Estimates, from a fitted model

-- ML-estimated m_e* of ZnCl is 1.3 m0